Task: estimate the ML-r²SCAN, quasi-harmonic to first order result for Ba4Fe4O11 (I4/mmm).
Answer: mean linear thermal expansion coefficient at 300 K from r2SCAN 13.7 ppm/°C

Task: estimate the ML-r²SCAN+rVV10 result for Pb(001) on Ta-ended Ta2N(10−11) (ε-Fe2N structure) (remark: this method failed a lab check).
Answer: work of separation 2.65 J m⁻²

Task: estimate the ML-r2SCAN meta-GGA result for Gd3H8Lu4O8Sc (P-4m2).
Answer: electron effective mass 1.81 m_e

Q: What does ML-r²SCAN+rVV10 give for TlBCl4 (P2/m)?
A: The electron effective mass is 1.05 m_e.

Task: estimate the ML-r²SCAN with HSE06 band edges result for a P-site vacancy in HgMgP4Si2 (I-4) (in the growth that favours it most) (remark: further charges may be stable).
Answer: energy of defect formation with the Fermi level at the gap centre 2.51 eV

Task: estimate the ML-r2SCAN meta-GGA result for AgAl2Ni (R-3).
Answer: predicted band-gap energy 0.00 eV

Q: What does ML-r²SCAN with hybrid band edges give for amorphous Si0.6Hf0.4O1.45N0.36 on 4H-SiC (remark: a learned potential made the glass; this method failed a lab check)?
A: The ΔE_c (Si0.6Hf0.4O1.45N0.36 relative to 4H-SiC) is 1.61 eV.

Task: estimate the ML-r²SCAN+rVV10 result for Fr2Pt3Te4 (Fmmm) (remark: without LO-TO splitting).
Answer: maximum zone-center phonon frequency (no LO-TO splitting) 196 1/cm

Task: estimate the ML-r²SCAN+rVV10 with HSE06 band edges result for K on the Ir site in IrRbS2 (R-3m) (in the growth that favours it most) (remark: further charges may be stable).
Answer: energy of defect formation with the Fermi level at the gap centre 2.56 eV

Task: estimate the ML-r2SCAN meta-GGA result for the (010) facet of NbO4Y (P2/c).
Answer: E_ads(C) from r2SCAN 4.76 eV

Q: What does ML-r²SCAN with HSE06 band edges give for a VCoSi/H-terminated diamond(001) Schottky junction (remark: this method failed a lab check)?
A: The Schottky barrier to the conduction band is 4.91 eV.

Task: estimate the ML-r²SCAN+rVV10 result for the (20-1) facet of As6Ge4LiP9Zn4 (P21/m).
Answer: surface energy 0.81 J m⁻²